Estimates for ideal, clean interfaces

estimated r²SCAN+rVV10 gives P42/mnm SnO2(110) on Cmc21 Mg2PN3(100) a work of separation of 1.1 J m⁻². estimated r²SCAN+rVV10 predicts that Pnnm CuSe2(101) on R-3m LiCoO2(10-14) (remark: this method failed a lab check: work of separation) has a work of separation of 1.03 J m⁻². estimated r²SCAN+rVV10 predicts that MgB4 (101) covered by RbHoSe2 (10-14) has a work of separation of 1.37 J m⁻². estimated r²SCAN+rVV10 predicts that BaSnO3 (100) covered by YP (100) (remark: this method failed a lab check: work of separation) has a work of separation of 2.1 J m⁻². estimated r²SCAN+rVV10 gives CaS (100) covered by Bi12GeO20 (110) a work of separation of 0.55 J m⁻². estimated r²SCAN+rVV10 gives BaS3 (001) covered by MoP (0001) (remark: this method failed a lab check: work of separation) a work of separation of 3.84 J m⁻². estimated r²SCAN+rVV10 predicts that P6/mmm TaB2(0001) on P6/mmm CoSn(10-10) has a work of separation of 4.41 J m⁻². estimated r²SCAN+rVV10 predicts that the interface between Sc (0001) and HfC (001) (remark: this method has passed no lab check, and failed one on pairs that react) has a work of separation of 2.81 J m⁻². estimated r²SCAN+rVV10 predicts that ZrH2 (112) covered by YbHg (100) has a work of separation of 1.87 J m⁻². estimated r²SCAN+rVV10 predicts that Pm-3n Mo3Ga(110) on Pm-3m NiAl(111) has a work of separation of 4.52 J m⁻². estimated r²SCAN+rVV10 gives Li2CeN2 (0001) covered by Sb2Te (0001) (remark: this method failed a lab check: work of separation) a work of separation of 0.46 J m⁻². estimated r²SCAN+rVV10 predicts that Im-3m W(110) on Pnma TiSi(110) has a work of separation of 4.01 J m⁻². estimated r²SCAN+rVV10 predicts that Ta5Ge3 (110) covered by MgAg (100) has a work of separation of 2.52 J m⁻². estimated r²SCAN+rVV10 gives ferroelectric orthorhombic HfO2 (110) covered by MgTe2O5 (001) a work of separation of 0.99 J m⁻². estimated r²SCAN+rVV10 predicts that Cmcm CaAg(001) on Pm-3m ScAl3(110) has a work of separation of 1.86 J m⁻². estimated r²SCAN+rVV10 predicts that Ti3Al (0001) covered by CuAu (001) has a work of separation of 3.75 J m⁻². estimated r²SCAN+rVV10 predicts that the interface between Fe (110) and KTaO3 (110) (remark: this method failed a lab check: a work of adhesion's change between two substrates) has a work of separation of 1.24 J m⁻². estimated r²SCAN+rVV10 gives Rb2PtS2 (001) covered by ZrS (001) (remark: this method failed a lab check: work of separation) a work of separation of 0.3 J m⁻². estimated r²SCAN+rVV10 predicts that Pd2B (101) covered by tetragonal MoO2 (100) has a work of separation of 1.73 J m⁻². estimated r²SCAN+rVV10 gives Fd-3m Si(111) on P4/nmm NdOCl(001) a work of separation of 0.57 J m⁻². estimated r²SCAN+rVV10 predicts that F-43m BeSe(110) on F-43m ScNiBi(110) has a work of separation of 0.67 J m⁻². estimated r²SCAN+rVV10 predicts that SrBi2Ta2O9 (100) covered by CuS2 (100) (remark: this method failed a lab check: work of separation) has a work of separation of 0.72 J m⁻². estimated r²SCAN+rVV10 predicts that Cr3C2 (100) covered by Cu (100) has a work of separation of 3.72 J m⁻². estimated r²SCAN+rVV10 gives P-3m1 SrMg2Bi2(10-11) on P-3m1 Sm2O2S(01-11) a work of separation of 0.64 J m⁻².